Surrogate-model predictions for possibly hypothetical materials (not first-principles results).

Calculations on cubic Y3Zr3VN9 in P-43n, no. 218 with ML-r2SCAN meta-GGA yield a predicted band gap of 0.0 eV.